Surrogate-model predictions

At the ML-estimated r2SCAN+rVV10 level, I4/mcm KInTe2(100) on P63/m Si3N4(10-10) shows a work of separation of 0.73 J/m².

According to ML-estimated r2SCAN+rVV10, cubic CaSe(100) covered by hexagonal SrAs(10-10) has a work of separation of 0.72 J/m².

At the ML-estimated r2SCAN+rVV10 level, Fm-3m Al(100) on P63/m Ti3Se4(10-10) shows a work of separation of 1.35 J/m².

At the ML-estimated r2SCAN+rVV10 level, hexagonal MoC(10-10) covered by orthorhombic PdSi(011) shows a work of separation of 2.59 J/m².